Predictions of a model fitted to DFT for known or invented materials:

Formula; Symmetry; Method; Result
TiO₂(100) [P4₂/mnm] on ScAlN₂(010) [Pmc2₁] [wurtzite (10-10)]; -; ML-r²SCAN+rVV10; minimum atom–atom distance between film and substrate 1.95 angstrom
AlNbTi₁₆Ta₃N₁₇; Pmmm; ML-r2SCAN meta-GGA; V/N 10.15 Å3/atom
N₈O₁₆CuP₇F₄₈; Cmmm; ML-HSE06+D3; V/N 12.7 Å3/atom
GaBa₃Te₄Cl; I4/mcm; ML-GGA-PBEsol; Young's modulus E 46.9 GPa